These notes report only estimates from a machine-learned model of what the named methods would give, not calculations or measurements. Some random noise has been added.

Checked the ML-estimated r2SCAN+rVV10 work of separation (relaxed separated slabs minus the joined interface, per unit area, with the impurity on its preferred side) for the titanium nitride (001)/Ti-terminated 312 MAX-type titanium aluminum carbide 312 (0001) interface with C at a dose of 1.3e15 cm^-2 (remark: this method has passed no lab check, and failed one on pairs that react) and got about 1.62 J/m^2.
For X2 oxyorthosilicate-type yttrium orthosilicate (-111) coated with ruthenium(0001), with an amount of O equivalent to 0.67 ML at the boundary (remark: not checked against measurements), we find the ML-estimated r2SCAN impurity-modified work of separation to be 0.5 J/m^2.
Entry for the antimony(0001)-on-orthorhombic perovskite-type lanthanum gallate (120) interface carrying Cl at a coverage of 0.90 ML (remark: this method failed a lab check: a work of adhesion's change between two substrates): ML-estimated r2SCAN+rVV10 work of separation (relaxed separated slabs minus the joined interface, per unit area, with the impurity on its preferred side) = 0.60 J/m^2.
Note that the ML-estimated r2SCAN work of separation after relaxation for the zinc(0001)/CrB-type niobium monoboride (111) boundary decorated with 7.3e14 C atoms per square centimetre (remark: not checked against measurements) is 1.2 J/m^2.
For the aluminum(111)-on-Hf-terminated aluminium diboride-type hafnium diboride (0001) interface carrying O impurities at 1.0e15 cm⁻² (remark: not checked against measurements), ML-estimated r2SCAN gives the interfacial work of separation (both surfaces relaxed, impurity retained by the one that binds it more strongly) as 0.6 J/m^2.
For the relaxed work of separation for rock salt-type niobium nitride (001) covered first with an amount of F equivalent to 0.44 ML and then with gold(111) (remark: not checked against measurements), the ML-estimated r2SCAN value is about 0.2 J/m^2.
For X1 oxyorthosilicate-type lanthanum oxyorthosilicate (-101) coated with rhodium(001), with Cl at a coverage of 0.80 ML at the boundary (remark: not checked against measurements), the ML-estimated r2SCAN relaxed film-substrate work of separation is 0.6 J/m^2.
The short answer is that the ML-estimated r2SCAN relaxed work of separation (impurity left on the energetically preferred surface) for the molybdenum(110)/N-terminated ε-Fe2N-type ditantalum nitride (11-21) junction incorporating a sheet density of 5.9e14 H atoms per cm² (remark: not checked against measurements) is 2.60 J/m^2.
Our ML-estimated r2SCAN+rVV10 estimate of the relaxed work of separation (cost per unit area of detaching the film, with the impurity on the more favourable face) for the interface between molybdenum(110) and aluminium diboride-type scandium diboride (10-11) containing Cr at a coverage of 3/4 ML (remark: this method has passed no lab check, and failed one on pairs that react) is 4.16 J/m^2.
For potassium(110) deposited over N at a coverage of 2.43 ML on B-terminated CuAl2-type ditantalum boride (001) (remark: not checked against measurements), the work of separation (relaxed separated slabs minus the joined interface, per unit area, with the impurity on its preferred side) at the ML-estimated r2SCAN level of theory is 1.2 J/m^2.
Checked the ML-estimated r2SCAN relaxed work of separation (cost per unit area of detaching the film, with the impurity on the more favourable face) for copper(001)/TiSi-terminated Mn5Si3-type pentatitanium trisilicide (0001) with S at 0.33 monolayer coverage between film and substrate (remark: not checked against measurements) and got 1.2 J/m^2.
Applied to gallium(010) on FeB-type titanium monosilicide (001) with 6.8 Si atoms per square nanometre where the two meet (remark: not checked against measurements), ML-estimated r2SCAN gives the work of separation as 1.4 J/m^2.
Using ML-estimated r2SCAN, we find that the impurity-modified work of separation for an overlayer of rhenium(0001) on rock salt-type magnesium oxide (110) with 0.38 ML of F at the buried interface (remark: not checked against measurements) is about 1.9 J/m^2.
